In place of calculations or measurements, all entries below give a machine-learned model's estimate of what the named method would yield. Some random noise has been added.

Estimated r2SCAN meta-GGA predicts the energy of segregation (dopant at the optimal interface site minus dopant in the semiconductor) for tin substituting for Si at the buried interface of NbB-covered Si(100) (remark: an idealized interface) to be -0.4 eV.
At the estimated r2SCAN meta-GGA level, the interfacial segregation energy (energy at the preferred interface site, taking the semiconductor interior as zero) for one copper atom in an interstitial position where Yb$_{3}$Ge$_{5}$ meets SiGe(100) (remark: an idealized interface) is -2.38 eV.
For one silicon atom in place of a host Ge atom at the interface that Ge(110) forms with Ti$_{5}$Si$_{3}$ (remark: an idealized interface), we find the estimated r2SCAN meta-GGA segregation energy (dopant energy at the best interface site minus that inside the semiconductor) to be -0.5 eV.
Going by estimated r2SCAN meta-GGA, the bulk-to-interface transfer energy (dopant energy at the best interface site minus that in the semiconductor) for the Sc_i defect at the amorphous Y$_{2}$O$_{3}$/Si(100) interface (remark: an idealized interface; a learned potential made the glass) should be -3.1 eV.
Our estimated r2SCAN meta-GGA estimate of the interface segregation energy for the carbon-on-Ge substitution located at the Ge(110)/Ti$_{5}$Si$_{3}$ boundary (remark: an idealized interface) is -2.42 eV.
The estimated r2SCAN meta-GGA data give the segregation energy per dopant atom for carbon on a host lattice site sitting between the PdGe (MnP type) film and the Si(100) surface (remark: an idealized interface) as -0.7 eV.
In estimated r2SCAN meta-GGA, the bulk-to-interface transfer energy (dopant energy at the best interface site minus that in the semiconductor) associated with ErSi on Si(110) with the hafnium interstitial at the interface (remark: an idealized interface) is about -1.00 eV.
Modelling a single boron interstitial in the interfacial region of amorphous Ti$_{0.8}$Si$_{0.2}$O$_{2}$/SiGe(100) (remark: an idealized interface; a learned potential made the glass) with estimated r2SCAN meta-GGA, one finds that the interface segregation energy (referenced to the dopant inside the semiconductor, negative if the best interface site attracts it) is about -3.8 eV.
Turning to the gallium-on-Si substitution placed at the ErBi-on-Si(111) interface (remark: an idealized interface), the estimated r2SCAN meta-GGA segregation energy (dopant energy at the best interface site minus that inside the semiconductor) amounts to about -0.7 eV.
With exchange and correlation described by estimated r2SCAN meta-GGA, the dopant segregation energy (positive if the dopant prefers the semiconductor interior to every interface site) for the ErSi/Si(110) interface with the Pd_i defect (remark: an idealized interface) is -1.52 eV.
The estimated r2SCAN meta-GGA data give the interfacial dopant segregation energy for amorphous Y$_{0.8}$Ta$_{0.2}$O$_{1.7}$ on SiGe$_{3}$(001) with one sulfur atom in place of a host Si atom at the interface (remark: an idealized interface; a learned potential made the glass) as -1.9 eV.
Within estimated r2SCAN meta-GGA, the interface segregation energy for the In_Si substitutional defect at the buried interface of Ta$_{2}$Si-covered Si(100) (remark: an idealized interface) comes to -1.0 eV.
Estimated r2SCAN meta-GGA segregation energy (final minus initial energy as the dopant leaves the semiconductor interior for the best interface site) for the S_i defect at the Mo/Si(100) interface (remark: an idealized interface): -1.7 eV.
The bulk-to-interface transfer energy (dopant energy at the best interface site minus that in the semiconductor) that estimated r2SCAN meta-GGA assigns to sulfur on a host lattice site at the Si(111) face beneath a layer of CoSi (remark: an idealized interface) is -1.6 eV.
For the bulk-to-interface transfer energy (dopant energy at the best interface site minus that in the semiconductor) of interstitial tungsten at the buried interface of Mo$_{3}$Si (A15)-covered Ge(111) (remark: an idealized interface), estimated r2SCAN meta-GGA yields about -4.1 eV.
